Neural-network predictions for materials that may not exist (not simulated directly):

At the ML-r2SCAN with HSE06 band edges level, a vacant zinc site in Ca2Zn2O2SeS in No. 156 (at the chemical potential limit most favorable to the defect) (remark: further charges may be stable) shows a formation energy with the Fermi level at midgap of 1.5 eV.

At the ML-r2SCAN+rVV10 with HSE06 band edges level, interstitial tellurium in cadmium beryllium telluride (CdBeTe2) in No. 31 (at the chemical potential limit most favorable to the defect) (remark: further charges may be stable) shows a formation energy with the Fermi level at midgap of 1.9 eV.

At the ML-r2SCAN+rVV10 with HSE06 band edges level, a vacant selenium site in AlAsSe in No. 62 (at the chemical potential limit most favorable to the defect) (remark: further charges may be stable) shows a formation energy with the Fermi level at midgap of 2.2 eV.

According to ML-r2SCAN with HSE06 band edges, barium replacing gold in yttrium gold antimonide (Y3Au3Sb4) in No. 220 (at the chemical potential limit most favorable to the defect) (remark: further charges may be stable) has a formation energy with the Fermi level at midgap of 6.4 eV.

According to ML-r2SCAN+rVV10 with HSE06 band edges, dysprosium replacing tellurium in SnTe (stannous telluride) in No. 62 (at the chemical potential limit most favorable to the defect) (remark: further charges may be stable) has a formation energy with the Fermi level at midgap of 2.1 eV.

According to ML-r2SCAN with HSE06 band edges, a silver-on-arsenic antisite defect in Ag3AsSe4 in No. 31 (at the chemical potential limit most favorable to the defect) (remark: further charges may be stable) has a formation energy with the Fermi level at midgap of 1.6 eV.

At the ML-r2SCAN with HSE06 band edges level, cobalt replacing arsenic in PtSi3As2 in No. 1 (at the chemical potential limit most favorable to the defect) (remark: further charges may be stable) shows a formation energy with the Fermi level at midgap of 2.5 eV.

At the ML-r2SCAN with HSE06 band edges level, a vacant oxygen site in OsO2 (osmium(IV) oxide) in No. 225 (at the chemical potential limit most favorable to the defect) (remark: further charges may be stable) shows a formation energy with the Fermi level at midgap of 2.1 eV.

At the ML model of the study of a defect (r2SCAN, against HSE06's band edges) level, interstitial H in CuInSnSe4 in I-4 (remark: further charges may be stable) shows a mid-gap defect formation energy in the most favourable chemical-potential limit of 1.2 eV.

According to ML-r2SCAN with HSE06 band edges, phosphorus replacing sulfur in Ga2S3 (digallium trisulfide) in No. 169 (at the chemical potential limit most favorable to the defect) (remark: further charges may be stable) has a formation energy with the Fermi level at midgap of 0.7 eV.

At the ML model of the study of a defect (r2SCAN, against HSE06's band edges) level, phosphorus replacing germanium in BaGe2 (barium digermanide) in No. 62 (remark: further charges may be stable) shows a mid-gap defect formation energy in the most favourable chemical-potential limit of 0.4 eV.

At the ML-r2SCAN with HSE06 band edges level, interstitial beryllium in Sr2BeSi2O7 in No. 136 (at the chemical potential limit most favorable to the defect) (remark: further charges may be stable) shows a formation energy with the Fermi level at midgap of 0.9 eV.